Neural-network predictions

SrMgCdP₂(201̄) [No. 14], from the bulk band edges by ML-r2SCAN -> ionization potential 3.85 eV
K2Al(SO4)F3 [Pbcn], (110) surface, from the bulk band edges by ML-HSE06 -> ionization potential 7.73 eV
CdCu2O4 [I41/a], (110) surface, from the bulk band edges by ML-r2SCAN -> ionization potential 6.66 eV
C₂₁H₁₂(213̄1) [No. 161], from the bulk band edges by ML-HSE06 -> ionization potential 6.11 eV
FrMgGa₂SbSe₅(011) [No. 2], from the bulk band edges by ML-HSE06 -> ionization potential 5.04 eV
MoSnO₃(101̄1) [No. 148], from the bulk band edges by ML-HSE06 -> ionization potential 4.88 eV
ScPdAs(110) [No. 216], from the bulk band edges by ML-r2SCAN+rVV10 -> ionization potential 3.74 eV
K₃PO₄(011) [No. 62], from the bulk band edges by ML-HSE06 -> ionization potential 5.06 eV